Properties predicted by machine learning for materials that may not exist (not first-principles results)

According to ML-r2SCAN+rVV10 shifted to the HSE06 gap, K2Ga6Ge3Te14 (P-3m1) has a static refractive index n(0) of 2.92. According to ML-r2SCAN+rVV10 shifted to the HSE06 gap, La4Se5S (Immm) has a static refractive index n(0) of 2.54. According to ML-r2SCAN+U shifted to the HSE06 gap, NiAu2F8 (P21/c) has a static refractive index n(0) of 1.72. According to ML-r2SCAN shifted to the HSE06 gap, As4 Ba1 Mg1 O22 Ta4 (I-4m2) has a static refractive index n(0) of 1.89. According to ML-r2SCAN+rVV10 shifted to the HSE06 gap, Cd4 O3 Te1 (P-43m) has a static refractive index n(0) of 2.63. At the ML-r2SCAN+rVV10 shifted to the HSE06 gap level, Cs2 In6 P3 Te14 (P-3m1) shows a static refractive index n(0) of 3.00. According to ML-r2SCAN+rVV10 shifted to the HSE06 gap, Cd3 K3 Si2 Tb3 Te11 (Cmcm) has a static refractive index n(0) of 2.79. According to ML-r2SCAN shifted to the HSE06 gap, O16 Sr2 Zr7 (R-3) has a static refractive index n(0) of 2.03. According to ML-r2SCAN shifted to the HSE06 gap, Al1 Cu2 S3 Se1 Ti1 (P1) has a static refractive index n(0) of 2.80. At the ML-r2SCAN+U shifted to the HSE06 gap level, PbFe2Pu2O8F2 (C2/m) shows a static refractive index n(0) of 2.24. At the ML-r2SCAN+rVV10 shifted to the HSE06 gap level, Sn2MgBr6 (P21/c) shows a static refractive index n(0) of 2.11. According to ML-r2SCAN shifted to the HSE06 gap, Au1 H6 Ir1 Pb1 (F-43m) has a static refractive index n(0) of 2.72. According to ML-r2SCAN+rVV10 shifted to the HSE06 gap, Cl1 I1 Nb1 Se2 (P-1) has a static refractive index n(0) of 2.62. According to ML-r2SCAN shifted to the HSE06 gap, Bi1 Li2 S4 Y1 (P2/m) has a static refractive index n(0) of 2.63. At the ML-r2SCAN shifted to the HSE06 gap level, LiNbO3 (LN) (R-3) shows a static refractive index n(0) of 2.06. At the ML-r2SCAN+rVV10 shifted to the HSE06 gap level, Ca2 P3 (P21/c) shows a static refractive index n(0) of 3.07. According to ML-r2SCAN+U shifted to the HSE06 gap, La2 Mn1 O6 Sn1 (P21/c) has a static refractive index n(0) of 2.05. According to ML-r2SCAN shifted to the HSE06 gap, F6 Fr1 Ge1 K1 (P312) has a static refractive index n(0) of 1.398. At the ML-r2SCAN+U shifted to the HSE06 gap level, Fe4 Mg1 Mn1 O8 (P42/n) shows a static refractive index n(0) of 2.19. According to ML-r2SCAN shifted to the HSE06 gap, Al1 Mn1 Mo1 O12 P2 (Cc) has a static refractive index n(0) of 1.89. At the ML-r2SCAN shifted to the HSE06 gap level, Tl2In2TeS7 (P-6m2) shows a static refractive index n(0) of 2.83. According to ML-r2SCAN shifted to the HSE06 gap, Ca1 Ga2 O6 Si1 (C2/c) has a static refractive index n(0) of 1.70. At the ML-r2SCAN+rVV10 shifted to the HSE06 gap level, Ca1 P4 Sr2 (Fdd2) shows a static refractive index n(0) of 2.92. At the ML-r2SCAN shifted to the HSE06 gap level, K2Pd(SO4)2 (P-1) shows a static refractive index n(0) of 1.63. At the ML-r2SCAN+U+rVV10 shifted to the HSE06 gap level, Br12 Cl4 Mn7 Sr1 (C2/m) shows a static refractive index n(0) of 1.90. At the ML-r2SCAN+U shifted to the HSE06 gap level, Cs1 F7 Ti2 (P2/m) shows a static refractive index n(0) of 1.563. At the ML-r2SCAN shifted to the HSE06 gap level, SrGeN2 (Cmce) shows a static refractive index n(0) of 2.19. At the ML-r2SCAN+rVV10 shifted to the HSE06 gap level, C7H5NdO7Se (P-1) shows a static refractive index n(0) of 1.83. According to ML-r2SCAN shifted to the HSE06 gap+SOC, Cs1 I4 Rb1 Tl2 (P312) has a static refractive index n(0) of 2.02. According to ML-r2SCAN shifted to the HSE06 gap, Bi2 F8 Ra1 (C2/m) has a static refractive index n(0) of 1.75. At the ML-r2SCAN+rVV10 shifted to the HSE06 gap level, Ag1 Cs2 I5 Pd1 (P4/mmm) shows a static refractive index n(0) of 2.29. At the ML-r2SCAN shifted to the HSE06 gap level, Cl1 F3 H2 K6 (C2/m) shows a static refractive index n(0) of 1.493.